Surrogate-model predictions

P63/mmc TaS2(0001) on I-42d CuPN2(100)
functional: ML-estimated r²SCAN+rVV10
remark: this method failed a lab check: work of separation
work of separation: 0.74 J/m²

hexagonal AgCoO2(10-10) with a cubic Ag(110) overlayer
functional: ML-estimated r²SCAN+rVV10
remark: this method failed a lab check: work of separation
work of separation: 1.21 J/m²

R-3m PdCoO2(0001) on P6222 NbGe2(10-11)
functional: ML-estimated r²SCAN+rVV10
work of separation: 4.35 J/m²

monoclinic BiSe2(100) with an orthorhombic LaYO3(100) overlayer
functional: ML-estimated r²SCAN+rVV10
work of separation: 1.03 J/m²

P63/mcm Hf5Ge3(10-10) on Pm-3m NdHg(110)
functional: ML-estimated r²SCAN+rVV10
work of separation: 2.78 J/m²

monoclinic Ni5Ge3(100) with a cubic Cu(111) overlayer
functional: ML-estimated r²SCAN+rVV10
work of separation: 3.17 J/m²

cubic Ca(110) with an orthorhombic RuB2(110) overlayer
functional: ML-estimated r²SCAN+rVV10
work of separation: 2.8 J/m²

orthorhombic Sr3GeO(010) with a tetragonal NbP(001) overlayer
functional: ML-estimated r²SCAN+rVV10
remark: this method failed a lab check: work of separation
work of separation: 1.55 J/m²

Fd-3m Ca2Ta2O7(100) on I4/mmm Na4OI2(001)
functional: ML-estimated r²SCAN+rVV10
work of separation: 0.46 J/m²

cubic Ac(111) with a tetragonal Ti4O5(100) overlayer
functional: ML-estimated r²SCAN+rVV10
work of separation: 1.93 J/m²

orthorhombic Cu2CdGeS4(010) with a hexagonal SrP(10-10) overlayer
functional: ML-estimated r²SCAN+rVV10
work of separation: 1.01 J/m²

trigonal HfSe2(0001) with a rhombohedral Al4C3(0001) overlayer
functional: ML-estimated r²SCAN+rVV10
work of separation: 0.41 J/m²

In(101) on Ti-ended Ti2SnC(0001) (211 MAX structure)
functional: ML-estimated r²SCAN+rVV10
remark: this method has passed no lab check, and failed one on pairs that react
work of separation: 3.13 J/m²

rhombohedral KDyS2(10-14) with a cubic TiN(100) overlayer
functional: ML-estimated r²SCAN+rVV10
remark: this method failed a lab check: work of separation
work of separation: 0.69 J/m²

orthorhombic OsP2(101) with a monoclinic Ga2O3(100) overlayer
functional: ML-estimated r²SCAN+rVV10
work of separation: 0.7 J/m²

P63/mcm Y5Ge3(10-10) on Fm-3m Ag(100)
functional: ML-estimated r²SCAN+rVV10
work of separation: 2.17 J/m²